crystal & symmetry & system & method & remark & trap level E$_{t}$ − E$_{v}$ (0/1+) [eV] \\
\hline
CdZn$_{4}$Te$_{4}$S & Imm2, no. 44 & manganese atom occupying a zinc lattice site ($\mathrm{Mn_{Zn}}$) & ML-HSE06 & further charges may be stable & 0.01 \\
Bi$_{3}$SbTe$_{6}$ & R-3m, no. 166 & iodine atom occupying a tellurium lattice site ($\mathrm{I_{Te}}$) & ML-DD-RSH-CAM & further charges may be stable & 0.63 \\
K$_{3}$Al$_{2}$As$_{3}$ & P2$_{1}$/m, no. 11 & manganese atom occupying an aluminum lattice site ($\mathrm{Mn_{Al}}$) & ML-r²SCAN+rVV10 with HSE06 band edges & further charges may be stable & 0.26 \\
SnGe3S4 & R3 & Ga on S's site & ML-HSE06 & further charges may be stable & 0.71 \\
barium magnesium tungstate & Fm-3m, no. 225 & lanthanum atom occupying a barium lattice site ($\mathrm{La_{Ba}}$) & ML-HSE06 & further charges may be stable & 3.78 \\
LaCu$_{2}$InO$_{5}$ & Pnma, no. 62 & zirconium atom occupying a lanthanum lattice site ($\mathrm{Zr_{La}}$) & ML-r²SCAN with HSE06 band edges & further charges may be stable & 2.37 \\
BaMoO$_{3}$ & Pm-3m, no. 221 & nitrogen atom occupying an oxygen lattice site ($\mathrm{N_{O}}$) & ML-HSE06 & further charges may be stable & 0.48 \\
Cr$_{2}$W$_{2}$O$_{9}$ & P2$_{1}$/c, no. 14 & rhenium atom occupying a tungsten lattice site ($\mathrm{Re_{W}}$) & ML-HSE06 & further charges may be stable & 1.23 \\
ordered Al$_{0.75}$In$_{0.25}$As & P6$_3$mc & Al-site Bi & ML-DD-RSH-CAM & further charges may be stable & 0.81 \\
magnesium dititanate & Cmcm, no. 63 & niobium atom occupying a titanium lattice site ($\mathrm{Nb_{Ti}}$) & ML-DD-RSH-CAM & further charges may be stable & 4.83 \\
Mg$_{4}$ZnO$_{5}$ & C2/m, no. 12 & gallium atom occupying a magnesium lattice site ($\mathrm{Ga_{Mg}}$) & ML-r²SCAN with HSE06 band edges & further charges may be stable & 5.22 \\
CsLiAu$_{2}$ & I-42d, no. 122 & vacant lithium site ($\mathrm{Vac_{Li}}$) & ML-r²SCAN with HSE06 band edges & further charges may be stable & 0.11 \\
InSiPSe & Pc, no. 7 & selenium antisite on the phosphorus site ($\mathrm{Se_{P}}$) & ML-DD-RSH-CAM & further charges may be stable & 1.06 \\
Na$_{8}$As$_{2}$Te & Immm, no. 71 & chromium atom occupying a sodium lattice site ($\mathrm{Cr_{Na}}$) & ML-r²SCAN with HSE06 band edges & further charges may be stable & 0.84 \\
V$_{2}$O$_{3}$(SeO$_{4}$)$_{2}$ & C2/c, no. 15 & cobalt atom occupying a vanadium lattice site ($\mathrm{Co_{V}}$) & ML-r²SCAN with HSE06 band edges & further charges may be stable & 1.40 \\
aluminium nitride & P4$_{2}$/mnm, no. 136 & silicon atom occupying an aluminum lattice site ($\mathrm{Si_{Al}}$) & ML-HSE06 & further charges may be stable & 5.10 \\
Au$_{2}$(SeO$_{3}$)$_{2}$(SeO$_{4}$) & Cmc2$_{1}$, no. 36 & nitrogen atom occupying an oxygen lattice site ($\mathrm{N_{O}}$) & ML-HSE06 & further charges may be stable & 1.35 \\
inverse spinel dizinc stannate & P4$_{1}$22, no. 91 & fluorine atom occupying an oxygen lattice site ($\mathrm{F_{O}}$) & ML-HSE06 & further charges may be stable & 3.29 \\
Ga$_{4}$C$_{2}$SeS & I-4, no. 82 & vacant sulfur site ($\mathrm{Vac_{S}}$) & ML-r²SCAN with HSE06 band edges & further charges may be stable & 1.02 \\
Bi$_{3}$O$_{4}$F & R-3m, no. 166 & oxygen antisite on the bismuth site ($\mathrm{O_{Bi}}$) & ML-r²SCAN with HSE06 band edges & further charges may be stable & 0.97 \\
barium tin oxide & I4/mcm, no. 140 & tin interstitial ($\mathrm{Sn_{i}}$) & ML-r²SCAN with HSE06 band edges & further charges may be stable & 2.84 \\
Mg2GaSbN4 & Pmn21 & W on Sb's site & ML-r²SCAN with HSE06 band edges & further charges may be stable & 2.60 \\
Lu2Si2O7 & P21/c & O vacancy & ML-DD-RSH-CAM & further charges may be stable & 4.75 \\
spodumene (LiAlSi$_{2}$O$_{6}$) & - & zinc atom occupying a lithium lattice site ($\mathrm{Zn_{Li}}$) & ML-r²SCAN with HSE06 band edges & further charges may be stable & 5.87 \\